Estimated by a model fitted to DFT

monoclinic HfO2 in P21/c, calcium in place of one hafnium atom next to an extra, interstitial manganese atom by estimated HSE06 => binding energy when E_F lies at the host's own trapped hole's level 0.57 eV
wurtzite GaN in P63mc, Zr-on-Ga substitution in the first coordination shell of an interstitial N atom by ML-predicted HSE06 => binding energy, neutral complex from neutral partners 2.11 eV
sinoite (Si2N2O), Al_Si substitution paired with Mn substituting for Si by ML-HSE06 (remark: shallow levels aren't counted) => -1/-2 level relative to the VBM 3.4 eV
β-Si3N4, Fe_Si substitutional defect in the first coordination shell of one Al atom in place of a host Si atom by surrogate HSE06 => pair binding energy (Al_Si(0) + Fe_Si(+1) → Al_Si–Fe_Si(+1)) 0.4 eV
rutile SnO2, mobile interstitial Mo in charge state +2 by estimated HSE06 => migration enthalpy 1.56 eV
θ-Al2O3, interstitial Cu next to interstitial Cu by ML-predicted HSE06 (remark: shallow levels aren't counted) => transition level for +2/0 relative to the VBM 5.1 eV
C in Fd-3m, interstitial Li directly beside Be occupying one C site by estimated HSE06 (remark: shallow levels aren't counted) => transition level for +1/0 relative to the VBM 0.37 eV
rutile GeO2 in P42/mnm, Al_Ge-Ti_Ge complex by surrogate HSE06 => binding energy of the neutral pair 0.07 eV
2H-AlN, Na_Al substitution paired with selenium on the nitrogen site by ML-estimated HSE06 => binding energy of the pair in charge state +1 1.9 eV
BeO, +3 state of Br in interstitial configuration, wurtzite by surrogate r2SCAN => activation energy for migration 2.52 eV
silicon, complex of Au in place of one Si atom and a N atom at an interstitial site by surrogate HSE06 (remark: shallow levels aren't counted) => location of ε(0/-1) above the valence band edge 0.73 eV
Y2O3 in Ia-3, migration of interstitial Ge, bixbyite, charge +2 by ML-estimated r2SCAN => activation energy for migration 1.52 eV